Surrogate-model predictions

Calculations on a vacancy of In next to interstitial N in zinc-blende InP in F-43m with surrogate HSE yield a binding energy E_b (V_{In}^{2-} + N_{i}^{0} -> (V_{In}-N_{i})^{2-}, isolated defects minus complex) of 1.62 eV.
Calculations on interstitial Li next to interstitial Si in diamond cubic Si in Fd-3m with estimated HSE yield a binding energy E_b (Li_{i}^{1+} + Si_{i}^{0} -> (Li_{i}-Si_{i})^{1+}, isolated defects minus complex) of 0.66 eV.
With estimated HSE, we obtain for the indium-iron pair (In_{Zr}–Fe_{Zr}) in monoclinic zirconium dioxide in P21/c a binding energy E_b (Fermi level at the host's own trapped hole's level, isolated defects minus complex) of 0.23 eV.
With ML-estimated HSE, we obtain for the zinc-niobium pair (Zn_{Ga}–Nb_{Ga}) in zinc-blende gallium antimonide in F-43m a binding energy E_b (neutral pair from neutral constituents, isolated defects minus complex) of 0.04 eV.
Calculations on the vacancy-niobium pair (V_{O}–Nb_{Cu}) in cuprite (copper(I) oxide) with surrogate HSE yield a binding energy E_b (Nb_{Cu}^{0} + V_{O}^{0} -> (Nb_{Cu}-V_{O})^{0}, isolated defects minus complex) of 0.23 eV.
Calculations on the strontium-silicon pair (Sr_{Mo}–Si_{Mo}) in molybdenite (molybdenum disulphide) in P63/mmc with surrogate HSE yield a binding energy E_b (Si_{Mo}^{1-} + Sr_{Mo}^{2-} -> (Si_{Mo}-Sr_{Mo})^{3-}, isolated defects minus complex) of 0.08 eV.
Calculations on the oxygen-iron pair (O_{i}–Fe_{i}) in HfZrO4 (HZO) in Pc (an ordered alloy) with estimated HSE yield a binding energy E_b (n-type limit, E_F = E_c, isolated defects minus complex) of 0.27 eV.
Calculations on a vacancy of C next to interstitial Co in 3C-SiC in F-43m with surrogate HSE yield a binding energy E_b (V_{C}^{0} + Co_{i}^{1+} -> (V_{C}-Co_{i})^{1+}, isolated defects minus complex) of 1.76 eV.
With ML-HSE, we obtain for the nitrogen-indium pair (N_{i}–In_{Ge}) in diamond-cubic germanium in Fd-3m a binding energy E_b (neutral pair from neutral constituents, isolated defects minus complex) of 1.02 eV.
Calculations on Ag on Zn's site next to a vacancy of Zn in wurtzite ZnO in P63mc with ML-HSE yield a binding energy E_b (Ag_{Zn}^{0} + V_{Zn}^{2-} -> (Ag_{Zn}-V_{Zn})^{2-}, isolated defects minus complex) of 0.56 eV.
With ML-HSE, we obtain for the vacancy-cadmium pair (V_{Al}–Cd_{Al}) in wurtzite aluminum nitride in P63mc a binding energy E_b (Cd_{Al}^{1-} + V_{Al}^{1-} -> (Cd_{Al}-V_{Al})^{2-}, isolated defects minus complex) of -0.19 eV.
With surrogate HSE, we obtain for interstitial Cu next to interstitial Li in monoclinic HfO2 in P21/c a binding energy E_b (Fermi level at the host's own trapped hole's level, isolated defects minus complex) of -0.4 eV.
Calculations on the zirconium-selenium pair (Zr_{La}–Se_{O}) in hexagonal lanthana with ML-HSE yield a binding energy E_b (n-type limit, E_F = E_c, isolated defects minus complex) of 0.82 eV.
With estimated HSE, we obtain for a vacancy of Si next to interstitial N in zinc-blende SiGe in F-43m (an ordered alloy) a binding energy E_b (E_F = E_v + E_g/2, isolated defects minus complex) of 1.77 eV.
With ML-HSE, we obtain for the tungsten-potassium pair (W_{Sn}–K_{Sn}) in tetragonal stannous oxide a binding energy E_b (K_{Sn}^{1-} + W_{Sn}^{2+} -> (K_{Sn}-W_{Sn})^{1+}, isolated defects minus complex) of 0.56 eV.
With ML-HSE, we obtain for Ta on Y's site next to interstitial O in cubic Y2O3 in Ia-3 a binding energy E_b (neutral pair from neutral constituents, isolated defects minus complex) of 6.48 eV.
Calculations on F on N's site next to W on Ga's site in wurtzite GaN in P63mc with estimated HSE yield a binding energy E_b (F_{N}^{2+} + W_{Ga}^{2+} -> (F_{N}-W_{Ga})^{4+}, isolated defects minus complex) of -1.8 eV.
Calculations on the hydrogen-tin pair (H_{i}–Sn_{Si}) in beta-silicon nitride in P63/m with ML-estimated HSE yield a binding energy E_b (neutral pair from neutral constituents, isolated defects minus complex) of 0.37 eV.
With ML-HSE, we obtain for the yttrium-titanium pair (Y_{Si}–Ti_{Zr}) in ZrSiO4 (zirconium orthosilicate) in I41/amd a binding energy E_b (neutral pair from neutral constituents, isolated defects minus complex) of 0.72 eV.
With estimated HSE, we obtain for Na on Ca's site next to interstitial Ni in CaF2 in Fm-3m a binding energy E_b (neutral pair from neutral constituents, isolated defects minus complex) of 4.89 eV.
With ML-estimated HSE, we obtain for the yttrium-nitrogen pair (Y_{Al}–N_{O}) in theta-aluminum oxide a binding energy E_b (N_{O}^{2+} + Y_{Al}^{0} -> (N_{O}-Y_{Al})^{2+}, isolated defects minus complex) of 0.34 eV.
With ML-HSE, we obtain for the phosphorus-iron pair (P_{N}–Fe_{Si}) in Si2N2O (disilicon dinitride oxide) in Cmc21 a binding energy E_b (Fe_{Si}^{2-} + P_{N}^{0} -> (Fe_{Si}-P_{N})^{2-}, isolated defects minus complex) of 0.5 eV.
Calculations on the selenium-rhenium pair (Se_{O}–Re_{Sc}) in cubic scandia with surrogate HSE yield a binding energy E_b (Re_{Sc}^{0} + Se_{O}^{0} -> (Re_{Sc}-Se_{O})^{0}, isolated defects minus complex) of 0.81 eV.
With ML-predicted HSE, we obtain for the tellurium-calcium pair (Te_{Se}–Ca_{Zn}) in zinc-blende ZnSe in F-43m a binding energy E_b (neutral pair from neutral constituents, isolated defects minus complex) of 0.02 eV.
With ML-HSE, we obtain for the carbon-boron pair (C_{i}–B_{Ga}) in beta-gallium(III) oxide a binding energy E_b (n-type limit, E_F = E_c, isolated defects minus complex) of 1.2 eV.
Calculations on the titanium-beryllium pair (Ti_{Ge}–Be_{Ge}) in tetragonal germania with ML-estimated HSE yield a binding energy E_b (Be_{Ge}^{1+} + Ti_{Ge}^{0} -> (Be_{Ge}-Ti_{Ge})^{1+}, isolated defects minus complex) of 0.25 eV.
Calculations on C on Si's site next to P on O's site in alpha-quartz SiO2 in P3221 with ML-predicted HSE yield a binding energy E_b (C_{Si}^{0} + P_{O}^{0} -> (C_{Si}-P_{O})^{0}, isolated defects minus complex) of 2.15 eV.
Calculations on the chlorine-carbon pair (Cl_{i}–C_{Hf}) in hafnon (hafnium orthosilicate) with ML-estimated HSE yield a binding energy E_b (C_{Hf}^{2-} + Cl_{i}^{1-} -> (C_{Hf}-Cl_{i})^{3-}, isolated defects minus complex) of 1.95 eV.
With surrogate HSE, we obtain for the molybdenum-magnesium pair (Mo_{Sr}–Mg_{Ti}) in antiferrodistortive STO a binding energy E_b (n-type limit, E_F = E_c, isolated defects minus complex) of 0.03 eV.
Calculations on the beryllium-arsenic pair (Be_{Ga}–As_{Ga}) in zinc-blende gallium(III) arsenide with surrogate HSE yield a binding energy E_b (neutral pair from neutral constituents, isolated defects minus complex) of 1.16 eV.
Calculations on the gallium-iron pair (Ga_{In}–Fe_{In}) in cubic indium(III) oxide with ML-predicted HSE yield a binding energy E_b (Fe_{In}^{1+} + Ga_{In}^{0} -> (Fe_{In}-Ga_{In})^{1+}, isolated defects minus complex) of 0.07 eV.
Calculations on the hydrogen-calcium pair (H_{i}–Ca_{B}) in hexagonal boron nitride with estimated HSE yield a binding energy E_b (neutral pair from neutral constituents, isolated defects minus complex) of 5.26 eV.